Calculated results with some random noise added

formula, space group, system, functional, remark, result
monoclinic HfO2, -, F occupying one O site with substitutional Al on the Hf site as its nearest neighbour, approximate HSE06, -, E_B (neutral) 5.74 eV
wurtzite AlN, -, Si on Al's site next to a vacancy of N, approximate HSE06, -, binding energy (positive if they attract) (Si_Al(-1) + v_N(-2) → Si_Al–v_N(-3)) 2.85 eV
"crystalline InGaZnO4, with Ga and Zn ordered in rows", -, nearest-neighbour configuration of Zn on the Ga sublattice and the Ga-on-Zn substitution, approximate HSE06, -, charge-conserving binding energy for Ga_Zn(+1) + Zn_Ga(-1) → Ga_Zn–Zn_Ga(0) 0.78 eV
α-Al2O3, -, substitutional Mg on the Al site paired with Zn substituting for Al at nearest-neighbour distance, approximate HSE06, -, binding energy of the +1 complex 0.05 eV
silicon, -, complex of the B-on-Si substitution and Se occupying one Si site at nearest-neighbour separation, approximate HSE06, -, binding energy of the 0 complex 0.21 eV
wurtzite GaN, -, arsenic replacing a nitrogen atom next to substitutional beryllium on the gallium sublattice, approximate HSE06, As_N–Be_Ga can rearrange into a lower defect, fixed-charge binding energy (q = +1) 2.01 eV
"Hf0.5Zr0.5O2 in hafnia's polar orthorhombic form, with Hf and Zr in alternate (001) planes", -, Sr_Hf-Sr_Hf pair, approximate HSE06, -, association energy for Sr_Hf(-2) + Sr_Hf(0) → Sr_Hf–Sr_Hf(-2) 0.05 eV
zinc-blende GaP, F-43m, vacancy of Ga next to a vacancy of P, approximate HSE06, v_Ga can rearrange into a lower defect; v_P can rearrange into a lower defect, binding energy at E_F = the valence band's top 2.01 eV
monoclinic ZrO2, -, Sr on the Zr sublattice in the first coordination shell of Nb at a site normally held by Zr, approximate HSE06, -, pair binding energy at total charge -3 -0.46 eV
germanium, -, Al on Ge's site next to S on Ge's site, approximate HSE06, -, binding energy (positive if they attract) (Al_Ge(-1) + S_Ge(+1) → Al_Ge–S_Ge(0)) 0.82 eV
zinc-blende ZnSe, F-43m, first-neighbour pair formed by N on the Se sublattice and a single Li atom replacing Zn, approximate HSE06, -, binding energy (positive if they attract) (between neutral defects) 0.07 eV
4H-SiC, P63mc, P_C substitution next to Si substituting for C, approximate HSE06, -, binding energy associated with P_C(+1) + Si_C(0) → P_C–Si_C(+1) -0.21 eV